{"compound": "La₈As₃SeS₄", "space_group": "R-3m", "method": "ML-r2SCAN+rVV10", "ε2^inter(0.5 eV)": 10.7}
{"compound": "Ra₃GaO₅", "space_group": "I4/mcm", "method": "ML-r²SCAN", "spin-orbit-corrected formation energy per atom [eV per atom]": -2.40}
{"compound": "Ta₅CoIr₄", "space_group": "P4/mmm", "method": "ML-r²SCAN", "maximum ρλ over the transport axes [×10⁻¹⁶ Ω m²]": 15.0}
{"compound": "Ca₂Sn₂AlP", "space_group": "P4mm", "method": "ML-r2SCAN+rVV10", "DOS at EF with SOC [per eV per atom]": 0.272}
{"compound": "cubic BaSnO₃(100) deposited on tetragonal NbO₂(101)", "method": "ML-r2SCAN+rVV10 with HSE06 band edges", "Ec(BaSnO₃) - Ec(NbO₂) [eV]": -1.15}
{"compound": "AgCuZnSnSe4", "space_group": "I-4", "system": "V on Zn's site, in the growth that favours it most", "method": "ML-r2SCAN+rVV10 with HSE06 band edges", "remark": "further charges may be stable", "defect formation energy at the valence band maximum (q = 0) [eV]": 1.18}
{"compound": "SrIrOF₄", "space_group": "Fdd2", "method": "ML-r2SCAN+U and HSE06", "hydrostatic charge coefficient dh (absolute value) [pC/N]": 2.33}
{"compound": "Ca₆Ge₂ON", "space_group": "Fm-3m", "method": "ML-r²SCAN", "N(EF) [per eV per atom]": 0.499}
{"compound": "ZnGaSb₂Pd₄", "space_group": "P-43m", "method": "ML-r²SCAN", "ε2^inter(5 eV)": 7.17}
{"compound": "amorphous Se91Zr9 oxide", "method": "ML-r2SCAN+rVV10", "remark": "a learned potential made the glass", "average cation CN": 4.31}
{"compound": "CaInO3", "space_group": "Pnma", "method": "ML-r²SCAN", "magnetization M [μB per atom]": 0.042}
{"compound": "P-31m BaSb2O6(10-11) on R-3m BaGeF6(10-10)", "method": "ML-r2SCAN+rVV10 with HSE06 band edges", "Ec(BaSb₂O₆) - Ec(BaGeF₆) [eV]": -1.46}